Task: estimate the ML-r²SCAN result for the (051) facet of Ni$_2$Ta$_{11}$Se$_8$ (space group Pnnm).
Answer: specific surface energy 0.77 J/m^2

Q: What does ML-r²SCAN give for the (011) surface of ReRu2Ir (space group Cmcm)?
A: The work function is 4.87 eV.

Q: What does ML-HSE06 + SOC give for the junction between Ge and Ga$_{0.4375}$Al$_{0.5625}$As grown on Ge(001) (remark: this method failed a lab check)?
A: The valence-band offset (Ge minus Al$_{0.5625}$Ga$_{0.4375}$As) is 0.92 eV.

Q: What does ML-r²SCAN give for Np$_{15}$VC$_8$ (space group P3m1)?
A: The estimated VBM–CBM gap is 0.00 eV.

Task: estimate the ML-r2SCAN+rVV10 result for sodium metaphosphate (NaPO$_3$) (space group P4/mbm).
Answer: estimated VBM–CBM gap 5.48 eV

Task: estimate the ML-HSE06 result for Ni on P's site in Cs5Sb2P3Se10 (space group P42/mmc) (remark: further charges may be stable).
Answer: (0/-) defect level above the top of the valence band 0.59 eV

Q: What does ML-r²SCAN give for YGa6 on ZnTe(001)?
A: The interfacial energy per unit area (γ$_{int}$) is -0.11 J/m^2.

Task: estimate the ML-HSE06 result for Sc$_{0.6}$Si$_{0.4}$O$_{1.344}$N$_{0.237}$ glass (remark: a learned potential made the glass).
Answer: estimated band gap including tail states 4.50 eV

Q: What does ML-r²SCAN give for NaLaSiO4 (space group Pnma)?
A: The valence-band hole effective mass is 3.4 m_e.

Q: What does ML-r2SCAN+rVV10 give for bilayer MgAsS4 (remark: this method failed a lab check)?
A: The work of separation W$_{sep}$ is 0.229 J/m^2.

Q: What does ML-r²SCAN give for SiO$_2$ with an Al$_3$Ru metal gate (remark: a learned potential made the glass)?
A: The ideal work of separation with unrelaxed surfaces is 0.79 J/m^2.

Task: estimate the ML model of a dielectric-dependent hybrid + SOC result for the junction between SrHfO$_3$ and LaSc$_{0.75}$Al$_{0.25}$O$_3$ grown on SrTiO$_3$(001) (remark: this method failed a lab check).
Answer: conduction-band offset (LaAl$_{0.25}$Sc$_{0.75}$O$_3$ minus SrHfO$_3$) 0.46 eV

Q: What does ML-r²SCAN give for W$_{42}$Ni$_{38}$Cu$_{20}$ glass (remark: a learned potential made the glass; the modulus is about 15% above a fully relaxed glass's)?
A: The Young's modulus of elasticity is 169 GPa.

Q: What does ML-RPBE give for the (110) surface of Ni4Pd5 (space group Immm)?
A: The E$_{ads}$(H) from RPBE is -0.33 eV.

Task: estimate the ML-r2SCAN+rVV10 with HSE06 band edges result for a film of body-centered cubic W(110) on Ag$_2$O(100) (remark: this method failed a lab check).
Answer: Φ$_{Bn}$ 0.05 eV

Task: estimate the ML-r²SCAN result for Y$_{12}$Mg$_3$Sc$_2$Nb$_6$Sn$_5$ (space group R3m).
Answer: modulus of elasticity in shear 36.1 GPa

Task: estimate the ML-r²SCAN result for 68.4SiO$_2$-22.4Ta$_2$O$_5$-9.2Al$_2$O$_3$ glass (mol%) (remark: a learned potential made the glass).
Answer: estimated band gap including tail states 3.81 eV

Task: estimate the ML-r2SCAN with HSE06's shift result for 70.1SiO$_2$-29.9La$_2$O$_3$ glass (mol%) (remark: a learned potential made the glass; this method failed a lab check).
Answer: estimated E$_{Tauc}$ 6.34 eV

Q: What does ML-DD-r2SCANH with spin-orbit coupling give for Mg$_8$CdZn$_3$O$_{12}$ (space group P1)?
A: The estimated VBM–CBM gap is 5.31 eV.

Task: estimate the ML-r2SCAN+rVV10 result for Ga$_{16}$Ge$_8$As$_{18}$Se$_{58}$ glass (remark: a learned potential made the glass).
Answer: dens. 4.52 g/cc

Q: What does an ML model of the study of adsorption in HSE06+D4 (starting from r2SCAN's structures) give for the (221) facet of Nb$_3$Ru$_5$ (space group Cmmm)?
A: The E$_{ads}$(F) from HSE06+D4 is -1.89 eV.

Q: What does ML-r²SCAN give for HfO$_2$ with a PtSb metal gate (remark: a learned potential made the glass; this method failed a lab check)?
A: The Φ$_m$,eff is 4.76 eV.

Q: What does ML-r2SCAN+rVV10 with HSE06 band edges give for a phosphorus vacancy defect in Sr$_2$Hf$_3$P$_2$Se$_6$S$_6$ (space group P2$_1$/c) (in the growth regime where the defect forms most readily) (remark: further charges may be stable)?
A: The defect formation energy E^f for a mid-gap Fermi level is 2.02 eV.

Q: What does ML-r²SCAN give for the (201) facet of MgNb$_2$B$_2$ (space group P4/mbm)?
A: The specific surface energy is 2.48 J/m^2.